Bi<sub>3</sub>Se<sub>4</sub> (0001)/PbS (110) stack
functional: ML-r2SCAN+rVV10 with HSE06 band edges
remark: this method failed a lab check
electron barrier height: 0.29 eV

Fe<sub>2</sub>B (001)/Ag<sub>2</sub>ZnSnS<sub>4</sub> (001) stack
functional: ML-r2SCAN+rVV10 with HSE06 band edges
remark: this method failed a lab check
electron barrier height: 0.42 eV